Surrogate-model predictions for known or invented materials (not first-principles results).

formula & symmetry & theory & electron effective mass [m_0] \\
\hline
K2Ag(CO3)2 & C2/m, no. 12 & ML-r2SCAN & 0.81 \\
Ni7H5VO7S & P-1 & ML-r2SCAN+rVV10 & 8.8 \\